Estimates, from a fitted model

Columns: ML-estimated characteristic Debye temperature [kelvin]; ML-estimated energy of formation [eV/atom]
Mg3Bi1.9Te0.1 = 174, -0.34
AgC6 = 435, 0.36
SrGe12Ir4 = 236, -0.33
Ca0.25La0.75Co1.84As2 = 320, -0.76
Os0.4Ni0.6 = 423, 0.05
Pd2Al5 = 445, -0.58
Re7C3 (P63/mmc, hexagonal) = 463, -0.11
CaS2P4 = 339, -0.74
Nb10.38Ni2.62 = 315, -0.09
CaAs3Ru4 = 333, -0.48
CuGeY = 351, -0.70
CoPtCe = 198, -0.72
YS3 = 296, -1.63
Se0.05S0.95O2 = 208, -1.12
RuLuO2 = 331, -2.40
NiAlTe = 247, -0.45
NiSr2Cl6 = 234, -2.19
NaZn3Ru4O12 (Im-3) = 507, -1.38
Si0.1Ge0.9Rh1.08 (P213, cubic) = 360, -0.56
BiDySSeO = 212, -1.81
Ir4BaSb10Si2 (Im-3, cubic) = 263, -0.46
Re4Ba7O19 = 284, -2.60
As1.86Co0.14 = 317, -0.06
CaLa = 183, -0.05